Machine-learning estimates, not calculations

- rutile GeO2, Mg on Ge's site next to interstitial N: estimated HSE06 (remark: shallow levels aren't counted) distance of the +1/0 level below the conduction band 2.31 eV